Surrogate-model predictions

[ML-predicted r2SCAN+rVV10] Fm-3m Rh(110) on R-3m RbTmO2(10-14) (remark: this method failed a lab check: work of separation): W_sep = 1.62 J/m²
[ML-predicted r2SCAN+rVV10] C2/m HgCdO2(11-1) on F-43m SiGe(110): W_sep = 2.18 J/m²
[ML-predicted r2SCAN+rVV10] P6_3/mmc Ti2AlN(10-10) with an Im-3m Cs(110) overlayer: W_sep = 0.51 J/m²
[ML-predicted r2SCAN+rVV10] Pm-3m LaSn3(100) with a P6_3/m Nb3Se4(10-10) overlayer: W_sep = 1.42 J/m²
[ML-predicted r2SCAN+rVV10] P63/mmc PtSb(10-10) on Pm-3m SrMg(100): W_sep = 1.92 J/m²
[ML-predicted r2SCAN+rVV10] Fm-3m Rb2Se(110) with a Pm-3m YPt3(110) overlayer (remark: this method failed a lab check: work of separation): W_sep = 1.52 J/m²
[ML-predicted r2SCAN+rVV10] Pm-3m Fe4N(111) on Pm-3m LaZn(110): W_sep = 2.94 J/m²
[ML-predicted r2SCAN+rVV10] Pnma SnSe(100) with a P6_3/mmc BaAgSb(10-10) overlayer: W_sep = 0.73 J/m²
[ML-predicted r2SCAN+rVV10] I4/mmm Ba2ZrS4(001) with a Pm-3m MgAu(100) overlayer (remark: this method failed a lab check: work of separation): W_sep = 1.02 J/m²
[ML-predicted r2SCAN+rVV10] Pm-3m NiAl(110) on I-42d MgGeP2(101) (remark: this method failed a lab check: work of separation): W_sep = 1.43 J/m²
[ML-predicted r2SCAN+rVV10] Fm-3m ScSb(100) on P-6m2 WC(11-20): W_sep = 2.24 J/m²
[ML-predicted r2SCAN+rVV10] R-3c Ti2O3(01-12) on Fm-3m InTe(111): W_sep = 0.91 J/m²